The numbers that follow are not calculations or measurements: all are machine-learned estimates of what the specified method would give. Some random noise has been added.

With exchange and correlation described by estimated r2SCAN, the best-site segregation energy for P substituting for Ge at the plane of contact between amorphous TiZrO4 and Ge(001) (remark: an idealized interface; a learned potential made the glass) is about -1.29 eV.
Result for a defect pair in Si with Mn at an interstitial site next to a substitutional Hf atom, estimated HSE06 level, neutral-state binding energy: about 1.4 eV.
The estimated HSE06 value of the pair binding energy for SiGe containing one Au atom in an interstitial position and the Sr_Ge substitutional defect as nearest neighbours (remark: all defects neutral) is 2.7 eV.
Note that the estimated HSE06 neutral-pair binding energy for Mn at an interstitial site and the N interstitial side by side in germanium is 2.69 eV.
